These calculated values have been blurred a little, so none is exact

ferroelectric orthorhombic HfO2, silicon-on-hafnium substitution neighboring an aluminum-on-hafnium substitution by approximate HSE06 hybrid DFT (remark: the host may rearrange around Al_Hf–Si_Hf(+2); the host may rearrange around Al_Hf(+1)) -> complex binding energy for (Al_Hf-Si_Hf)^+2 from Al_Hf^+1 + Si_Hf^+1 (positive = bound) 0.83 eV
monoclinic Ga2O3, silicon-on-gallium substitution neighboring a magnesium-on-gallium substitution by approximate HSE06 hybrid DFT -> complex binding energy for (Mg_Ga-Si_Ga)^0 from Mg_Ga^-1 + Si_Ga^+1 (positive = bound) 0.44 eV